Properties predicted by machine learning for known or invented materials (not simulated directly).

[ML-r2SCAN shifted to the HSE06 gap] LaEr3S6 (P21/m): direct absorption edge (α = 1 μm⁻¹) = 2.63 eV
[ML-r2SCAN+U shifted to the HSE06 gap] CaMgCo2O4F2 (Cmcm): direct absorption edge (α = 1 μm⁻¹) = 3.54 eV
[ML-r2SCAN shifted to the HSE06 gap] KCaZn3PH6 (P-42c, No. 112): direct absorption edge (α = 1 μm⁻¹) = 3.41 eV
[ML-r2SCAN+U shifted to the HSE06 gap] AgCrMoF6 (P-31c): direct absorption edge (α = 1 μm⁻¹) = 3.82 eV
[ML-r2SCAN shifted to the HSE06 gap] Rb2PbO3 (P63/mcm, No. 193): direct absorption edge (α = 1 μm⁻¹) = 2.74 eV
[ML-r2SCAN+rVV10 shifted to the HSE06 gap] C7H6FeO4 (C2/c): direct absorption edge (α = 1 μm⁻¹) = 4.18 eV
[ML-r2SCAN+U shifted to the HSE06 gap] CaCrP2O7 (P21/c, No. 14): direct absorption edge (α = 1 μm⁻¹) = 4.40 eV
[ML-r2SCAN+rVV10 shifted to the HSE06 gap] Sr22H30AgCl2N10O6Se2 (P-1): direct absorption edge (α = 1 μm⁻¹) = 2.16 eV
[ML-r2SCAN+rVV10 shifted to the HSE06 gap] BAsO3Se (P-1): direct absorption edge (α = 1 μm⁻¹) = 3.58 eV
[ML-r2SCAN+U shifted to the HSE06 gap] Rb2MnCl4F2 (P-1, No. 2): direct absorption edge (α = 1 μm⁻¹) = 2.25 eV
[ML-r2SCAN+rVV10 shifted to the HSE06 gap] F6H6Cl2KNO3S (P21/c, No. 14): direct absorption edge (α = 1 μm⁻¹) = 5.97 eV
[ML-r2SCAN shifted to the HSE06 gap with spin–orbit coupling] Ta4Rh5Sb5 (I-4, No. 82): direct absorption edge (α = 1 μm⁻¹) = 1.87 eV